Approximate values from a learned model for real and hypothetical materials

According to ML-HSE06 + spin-orbit coupling, the CdTe/Mg0.1875Cd0.8125Te heterojunction, strained to In0.625Al0.375Sb (001) (remark: this method failed a lab check) has a hole barrier from the first layer into the second of 0.1 eV.
According to ML-HSE06 + spin-orbit coupling, the Al0.5In0.5As/InP heterojunction, strained to AlAs0.4375Sb0.5625 (001) (remark: this method failed a lab check) has a hole barrier from the first layer into the second of 0.2 eV.
According to ML-HSE06 + spin-orbit coupling, the GaAs/ZnTe0.5625S0.4375 heterojunction, strained to GaAs (001) (remark: this method failed a lab check) has a hole barrier from the first layer into the second of 0.2 eV.
According to ML-HSE06 + spin-orbit coupling, the ZnTe0.0625S0.9375/GaP0.0625As0.9375 heterojunction, strained to GaSb (001) (remark: this method failed a lab check) has a hole barrier from the first layer into the second of -0.9 eV.
At the ML-HSE06 + spin-orbit coupling level, the In0.3125Al0.0625Ga0.625As0.6875Sb0.3125/Al0.0625Ga0.9375As0.875P0.125 heterojunction, strained to InP (110) (remark: this method failed a lab check) shows a hole barrier from the first layer into the second of 0.3 eV.
At the ML-HSE06 + spin-orbit coupling level, Zn0.4375Mg0.5625Se/In0.4375Al0.5625As0.5P0.5 on InP(001) (remark: this method failed a lab check) shows a hole barrier from the first layer into the second of -1.0 eV.
At the ML-HSE06 + spin-orbit coupling level, In0.1875Al0.8125As/ZnSe0.8125Te0.1875 on InP(110) (remark: this method failed a lab check) shows a hole barrier from the first layer into the second of 0.3 eV.
At the ML-HSE06 + spin-orbit coupling level, the GaSb/MgTe0.5Se0.5 heterojunction, strained to InP (001) (remark: this method failed a lab check) shows a hole barrier from the first layer into the second of 1.8 eV.
At the ML-HSE06 + spin-orbit coupling level, Al0.5625Ga0.4375As0.5Sb0.5/In0.375Ga0.625As on GaSb(001) (remark: this method failed a lab check) shows a hole barrier from the first layer into the second of 0.0 eV.
According to ML-HSE06 + spin-orbit coupling, the ZnO/In0.1875Al0.3125Ga0.5N heterojunction, strained to AlN (10−10) (remark: this method failed a lab check) has a hole barrier from the first layer into the second of 0.1 eV.
At the ML-HSE06 + spin-orbit coupling level, GaN/Cd0.0625Zn0.9375O on Al0.1875Ga0.8125N(10−10) (remark: this method failed a lab check) shows a hole barrier from the first layer into the second of -0.1 eV.
At the ML-HSE06 + spin-orbit coupling level, the AlAs/Ge0.9375Si0.0625 heterojunction, strained to Si0.375Ge0.625 (001) (remark: this method failed a lab check) shows a hole barrier from the first layer into the second of -1.2 eV.
According to ML-HSE06 + spin-orbit coupling, the In0.5625Al0.0625Ga0.375As/Zn0.125Cd0.25Mg0.625Se heterojunction, strained to In0.375Al0.625As (001) (remark: this method failed a lab check) has a hole barrier from the first layer into the second of 1.4 eV.
According to ML-HSE06 + spin-orbit coupling, the Ge/Ga0.5625Al0.4375As heterojunction, strained to Si0.625Ge0.375 (001) (remark: this method failed a lab check) has a hole barrier from the first layer into the second of 0.9 eV.
At the ML-HSE06 + spin-orbit coupling level, In0.25Al0.375Ga0.375As/In0.8125Al0.1875As0.125P0.5625Sb0.3125 on InP(001) (remark: this method failed a lab check) shows a hole barrier from the first layer into the second of -0.3 eV.
According to ML-HSE06 + spin-orbit coupling, the Ga0.375Al0.625As/InP heterojunction, strained to In0.3125Ga0.6875As (001) (remark: this method failed a lab check) has a hole barrier from the first layer into the second of 0.1 eV.
According to ML-HSE06 + spin-orbit coupling, the MgS0.375Se0.3125Te0.3125/In0.75Al0.25As0.0625P0.9375 heterojunction, strained to Hg0.6875Zn0.3125Se (001) (remark: this method failed a lab check) has a hole barrier from the first layer into the second of -0.7 eV.
At the ML-HSE06 + spin-orbit coupling level, the In0.375Ga0.625As0.8125Sb0.1875/Ga0.625In0.375As heterojunction, strained to InAs (001) (remark: this method failed a lab check) shows a hole barrier from the first layer into the second of 0.1 eV.
At the ML-HSE06 + spin-orbit coupling level, the Ga0.9375In0.0625P/Ga0.1875Al0.8125As heterojunction, strained to GaSb (001) (remark: this method failed a lab check) shows a hole barrier from the first layer into the second of 0.2 eV.
According to ML-HSE06 + spin-orbit coupling, the In0.25Ga0.75As0.1875Sb0.8125/In0.375Ga0.625As0.5Sb0.5 heterojunction, strained to In0.25Al0.75Sb (001) (remark: this method failed a lab check) has a hole barrier from the first layer into the second of 0.1 eV.
At the ML-HSE06 + spin-orbit coupling level, the In0.3125Al0.6875As0.9375P0.0625/Sn0.125Ge0.875 heterojunction, strained to InAs (001) (remark: this method failed a lab check) shows a hole barrier from the first layer into the second of -0.9 eV.
At the ML-HSE06 + spin-orbit coupling level, the InAs/Cd0.1875Mg0.8125S0.125Se0.875 heterojunction, strained to In0.875Al0.125As (001) (remark: this method failed a lab check) shows a hole barrier from the first layer into the second of 1.5 eV.
At the ML-HSE06 + spin-orbit coupling level, Si0.8125Ge0.1875/Si on Ge(001) (remark: this method failed a lab check) shows a hole barrier from the first layer into the second of 0.1 eV.
According to ML-HSE06 + spin-orbit coupling, the MgSe0.6875S0.3125/In0.1875Al0.125Ga0.6875As heterojunction, strained to GaAs (001) (remark: this method failed a lab check) has a hole barrier from the first layer into the second of -1.9 eV.
According to ML-HSE06 + spin-orbit coupling, the In0.125Al0.5625Ga0.3125N/Al0.875In0.125N heterojunction, strained to In0.1875Ga0.8125N (0001) (remark: this method failed a lab check) has a hole barrier from the first layer into the second of 0.1 eV.
At the ML-HSE06 + spin-orbit coupling level, the Zn0.375Cd0.625S0.6875Te0.3125/GaSb heterojunction, strained to In0.3125Ga0.6875Sb (001) (remark: this method failed a lab check) shows a hole barrier from the first layer into the second of -1.0 eV.
At the ML-HSE06 + spin-orbit coupling level, the GaP0.4375As0.5625/GaP0.75As0.25 heterojunction, strained to ZnS0.5Se0.5 (110) (remark: this method failed a lab check) shows a hole barrier from the first layer into the second of 0.2 eV.
At the ML-HSE06 + spin-orbit coupling level, the Ga0.625In0.375Sb/ZnTe heterojunction, strained to InAs (110) (remark: this method failed a lab check) shows a hole barrier from the first layer into the second of 1.0 eV.
At the ML-HSE06 + spin-orbit coupling level, Al0.8125Ga0.1875P/ZnS0.8125Se0.1875 on GaAs0.875Sb0.125(001) (remark: this method failed a lab check) shows a hole barrier from the first layer into the second of 0.5 eV.
According to ML-HSE06 + spin-orbit coupling, the Cd0.4375Zn0.5625Se/MgSe0.6875S0.3125 heterojunction, strained to CdS0.125Se0.875 (110) (remark: this method failed a lab check) has a hole barrier from the first layer into the second of 0.9 eV.
At the ML-HSE06 + spin-orbit coupling level, the Cd0.8125Hg0.1875Se/MgSe0.8125S0.1875 heterojunction, strained to InP (001) (remark: this method failed a lab check) shows a hole barrier from the first layer into the second of 1.1 eV.
At the ML-HSE06 + spin-orbit coupling level, the Zn0.5Cd0.0625Mg0.4375S0.25Se0.75/GaP0.375As0.625 heterojunction, strained to GaAs (001) (remark: this method failed a lab check) shows a hole barrier from the first layer into the second of -1.3 eV.